## AgCo2Ga8(001) slab (Cmmm, No. 65)
ML-r2SCAN results
surface energy: 0.95 J/m²

## NiIn4 (I4/mmm)
ML-r2SCAN results
bulk modulus: 62 GPa

## CuMg2GaSe4 (I-4, No. 82), temperature: 300
ML-r2SCAN results
mean lattice thermal conductivity with one isotope of each element at 300 K by the Boltzmann equation in r2SCAN: 7.0 W/(m K)

## CsYCdTe3 (Cmcm, No. 63), Te-on-Y antisite defect (Te_Y)
ML-HSE06 results
remark: further charges may be stable
transition level above valence band (0/-1): 0.91 eV

## Ba2SiTe2S2 (P21/m)
ML-r2SCAN results
electronic permittivity by r2SCAN: 5.42

## Ru(10-11)/InSe monolayer junction
ML-r2SCAN+rVV10 with HSE06 band edges results
remark: this method failed a lab check
electron barrier: 0.98 eV

## amorphous Te0.61Sb0.2As0.15Sn0.04
ML-r2SCAN+D3 results
remark: a learned potential made the glass
estimated gap without tail states: 0.93 eV

## Ca2As(0001) slab (R-3m, No. 166)
ML-r2SCAN+rVV10 results
work function: 3.02 eV

## amorphous Zr59La41 oxide
ML-r2SCAN results
remark: a learned potential made the glass
static dielectric constant: 24.6

## ordered Mg0.8Cd0.2S (I-4m2, No. 119), Tb substitutional on Cd (Tb_Cd), at the defect's most favorable μ limit
ML-r2SCAN with HSE06 band edges results
remark: further charges may be stable
formation energy with Fermi level in mid gap: 0.58 eV

## InxGa1−xAs (x = 0.5)/In0.5Ga0.5As0.625Sb0.375 interface (substrate: InP(001))
ML-HSE06+SOC results
remark: this method failed a lab check
hole barrier from the first layer into the second: -0.46 eV

## Cs2Gd4Cu4S9 (C2/m)
ML-r2SCAN results
bulk modulus: 57 GPa